These calculated values have been blurred a little, so none is exact

bixbyite Sc2O3, Mo_i [+2], unpaired electrons: 2; approximate r2SCAN; energy barrier for diffusion (excluding formation) (in all three dimensions) 2.53 eV